Estimated by a model fitted to DFT

crystal  theory  remark  work of separation [J m-2]
HgCdTe₂(100) [zincblende (110)] on a Si₃Ge(112) [diamond structure (110)] substrate  surrogate r2SCAN+rVV10  -  1.33
Cu₆Sn₅(110) on a Zr(0001) substrate  surrogate r2SCAN+rVV10  -  3
Pm-3m HoRh(100) on P2/c MgWO4(010)  surrogate r2SCAN+rVV10  this method failed a lab check: work of separation  1.94
V₃Sb(110) on a Ni₂Ge(100) substrate  surrogate r2SCAN+rVV10  -  4.5
MnIr(110) on a Ru₂Si(001) substrate  surrogate r2SCAN+rVV10  -  4.46
Ti₃Ge(110) on a ZrSi(010) substrate  surrogate r2SCAN+rVV10  -  2.76
MgAl₂Se₄(0001) on a SiSe₂(100) substrate  surrogate r2SCAN+rVV10  -  0.15
Cu(110) on a Sr₃GeO(100) substrate  surrogate r2SCAN+rVV10  this method failed a lab check: work of separation  1.46
Ti₂AlC(0001) on a ZrS(001) substrate  surrogate r2SCAN+rVV10  -  3.02
Ni₃Se₂(101̄1) on a PdSi(011) substrate  surrogate r2SCAN+rVV10  -  1.45
Pm-3m VRh3(110) on C2/m In2Si2O7(110)  surrogate r2SCAN+rVV10  this method failed a lab check: work of separation  2.14
TaB(010) on a KrF₂(101) substrate  surrogate r2SCAN+rVV10  this method failed a lab check: work of separation  6.32
MgTe(101̄0) on a SrAgP(101̄2) substrate  surrogate r2SCAN+rVV10  -  0.84
P63/mmc Dy(0001) on Pmc21 AlInN2(010) [wurtzite (10-10)]  surrogate r2SCAN+rVV10  this method failed a lab check: work of separation  3.23
HfSe₃(101) on a LiBr(100) substrate  surrogate r2SCAN+rVV10  -  0.29
Fm-3m K2Te(110) on R-3m KHoS2(10-14)  surrogate r2SCAN+rVV10  -  0.4